Within ML-r²SCAN+rVV10 with HSE06 band edges, fcc Cu(111)/trigonal HfS2(0001) (remark: this method failed a lab check) is found to have an n-type barrier height of 0.22 eV.
Within ML-r²SCAN+rVV10 with HSE06 band edges, Fm-3m Au(100) on R-3m NaErS2(10-14) (remark: this method failed a lab check; 4f levels left out) is found to have an n-type barrier height of 1.18 eV.
Within ML-r²SCAN+rVV10 with HSE06 band edges, cubic HfN(100)/sillenite Bi12SiO20(100) (remark: this method failed a lab check) is found to have an n-type barrier height of 0.33 eV.
tetragonal Ti5Te4(100)/cubic GaSb(110) was studied in ML-r²SCAN+rVV10 with HSE06 band edges (remark: this method failed a lab check), where its n-type barrier height equals 0.52 eV.
Within ML-r²SCAN+rVV10 with HSE06 band edges, tetragonal NbAs(001)/cubic CdSe(100) (remark: this method failed a lab check) is found to have an n-type barrier height of 0.17 eV.
D8m V5Si3(101)/orthorhombic BeSiN2(010) was studied in ML-r²SCAN+rVV10 with HSE06 band edges (remark: this method failed a lab check), where its n-type barrier height equals 3.23 eV.
Within ML-r²SCAN+rVV10 with HSE06 band edges, hexagonal LaGa2(10-11)/rhombohedral Sb2Te3(0001) (remark: this method failed a lab check) is found to have an n-type barrier height of -0.25 eV.
Pnma Co2Si(001) on P21/c XeF3(10-1) was studied in ML-r²SCAN+rVV10 with HSE06 band edges (remark: this method failed a lab check), where its n-type barrier height equals 1.83 eV.
tetragonal SrNb4O6(001)/cubic RbCl(110) was studied in ML-r²SCAN+rVV10 with HSE06 band edges (remark: this method failed a lab check), where its n-type barrier height equals 1.58 eV.
Within ML-r²SCAN+rVV10 with HSE06 band edges, Pmmn CuTe(001) on Fm-3m RbBr(100), fit 2 (remark: this method failed a lab check) is found to have an n-type barrier height of 3.54 eV.
cubic ScPt3(100)/orthorhombic AlGaN2(100) [wurtzite (11-20)] was studied in ML-r²SCAN+rVV10 with HSE06 band edges (remark: this method failed a lab check), where its n-type barrier height equals 2.27 eV.
Within ML-r²SCAN+rVV10 with HSE06 band edges, Pm-3m LaPb3(100) on P212121 BaGeO3(001) (remark: this method failed a lab check) is found to have an n-type barrier height of 0.31 eV.
Within ML-r²SCAN+rVV10 with HSE06 band edges, tetragonal WSi2(001)/trigonal Si3N4(10-10) (remark: this method failed a lab check) is found to have an n-type barrier height of 3.78 eV.
hexagonal WB2(0001)/hexagonal BeO(0001)A was studied in ML-r²SCAN+rVV10 with HSE06 band edges (remark: this method failed a lab check), where its n-type barrier height equals 4.70 eV.
Fd-3m NdPt2(110) on P213 ZrOS(110) was studied in ML-r²SCAN+rVV10 with HSE06 band edges (remark: this method failed a lab check; 4f levels left out), where its n-type barrier height equals 0.96 eV.
Within ML-r²SCAN+rVV10 with HSE06 band edges, Pmmn Cu3Sn(001) on R-3m UO2F2(0001) (remark: this method failed a lab check) is found to have an n-type barrier height of 0.80 eV.
fcc Au(111)/orthorhombic BaI2(100) was studied in ML-r²SCAN+rVV10 with HSE06 band edges (remark: this method failed a lab check), where its n-type barrier height equals 1.93 eV.
hexagonal Nb2GaC(0001)/wurtz-kesterite Ag2ZnSiS4(010) was studied in ML-r²SCAN+rVV10 with HSE06 band edges (remark: this method failed a lab check), where its n-type barrier height equals 1.02 eV.
Fm-3m Ag(111) on P41212 TeO2(110) was studied in ML-r²SCAN+rVV10 with HSE06 band edges (remark: this method failed a lab check), where its n-type barrier height equals 1.80 eV.
cubic Co2MnSi(110)/SnSe(010) [Cmcm] was studied in ML-r²SCAN+rVV10 with HSE06 band edges (remark: this method failed a lab check), where its n-type barrier height equals 0.01 eV.
Within ML-r²SCAN+rVV10 with HSE06 band edges, Fm-3m ThSe(100) on P4/nmm Bi2OS2(001) (remark: this method failed a lab check) is found to have an n-type barrier height of -0.59 eV.
Within ML-r²SCAN+rVV10 with HSE06 band edges, orthorhombic Cr3C2(100)/C-type Dy2O3(110) (remark: this method failed a lab check; 4f levels left out) is found to have an n-type barrier height of 1.46 eV.
face-centered cubic Ag(111)/monoclinic NdCuS2(001) was studied in ML-r²SCAN+rVV10 with HSE06 band edges (remark: this method failed a lab check; 4f levels left out), where its n-type barrier height equals 0.70 eV.
Within ML-r²SCAN+rVV10 with HSE06 band edges, hexagonal Re(0001)/tetragonal InGaP2(100) [zincblende (110)] (remark: this method failed a lab check) is found to have an n-type barrier height of 0.55 eV.